# Surrogate-model predictions for known or invented materials (not first-principles results)

[ML-r2SCAN+rVV10] 78SiO2·13Al2O3·9ZnO glass (remark: a learned potential made the glass): mass per unit volume = 2.50 g/cm3
[ML-r²SCAN] film of CoGa3 on ZnS(110): interfacial energy = 0.87 J/m2
[ML-r²SCAN] Hf4C3 (C2/c), (110) surface: specific surface energy = 2.66 J/m2
[ML-DD-r2SCANH] tetragonal La6Ce4SO23 (I-4m2): estimated bandgap energy = 3.68 eV
[ML-r2SCAN+U] double perovskite Bi2NiMnO6 (P2_1/c): me* = 0.83 m0
[ML-r2SCAN+rVV10] Cs4Na2AlGaSb4 (I4/mmm): estimated bandgap energy = 0.91 eV
[ML-PBEsol] monoclinic Ca2Tm3Pd2 (C2/c), (310) facet: work function = 3.08 eV
[ML-RPBE] orthorhombic SrNiCu4 (Cmmm), (010) facet: work function = 2.54 eV
[ML-r2SCAN+rVV10] 57.1ZrO2·25.7Al2O3·17.1B2O3 glass (remark: a learned potential made the glass): Young's modulus = 123 GPa
[ML-HSE06] CuMn(SeO4)2 (P-1): shear modulus of elasticity = 31.2 GPa
[ML-r²SCAN] orthorhombic Zr15TaO32 (I222): αV/3 at 300 K = 8.3 ppm/K
[ML-r²SCAN] trigonal CrAlSi (P3_212): estimated bandgap energy = 0.00 eV
[ML-r2SCAN+rVV10] amorphous Ga39In38Sn23 oxide (remark: a learned potential made the glass): formation energy relative to the pure elements = -1.85 eV per atom
[ML-r2SCAN+rVV10] tetragonal NbAs(001) covered by monoclinic GdTaO4(001), fit 3 (remark: this method failed a lab check): work of separation per unit area = 2.68 J/m2
[ML-r2SCAN+rVV10] hexagonal MoS2(0001) covered by orthorhombic LaYO3(100) (remark: this method failed a lab check): work of separation per unit area = 0.42 J/m2
[ML-r²SCAN] Eu on AlGaN2(000-1): interfacial energy = -0.03 J/m2
[ML-r²SCAN] amorphous Mo66Fe24B10 (remark: a learned potential made the glass): mass per unit volume = 9.24 g/cm3
[ML-r²SCAN] a-HfO2 covered by crystalline ScZrN2 (remark: a learned potential made the glass; this method failed a lab check): effective gate work function φm,eff = 3.45 eV
[ML-r2SCAN+rVV10 with HSE06 band edges] monoclinic La2SiO5(10-1)/hexagonal MoSe2(0001): VBO (La2SiO5 − MoSe2) = -1.62 eV
[ML-r²SCAN] tetragonal Hf6Mn2CoTc6Mo3 (P4mm): shear modulus of elasticity = 95 GPa
[ML-r²SCAN] film of YAg on O-terminated diamond(111): interfacial energy = -6.30 J/m2
[ML-r2SCAN with HSE06 band edges] film of V3Ir on diamond(100) (remark: this method failed a lab check): Schottky barrier height for electrons = 3.89 eV
[ML-r²SCAN] tetragonal LaSc2Zn6 (P4_2/mmc): plasma energy ħω_p = 3.65 eV
[ML-r2SCAN+rVV10 with HSE06 band edges] tetragonal MnIr(110) on tetragonal SrWO4(001), fit 2 (remark: this method failed a lab check): Schottky barrier height for electrons = 1.57 eV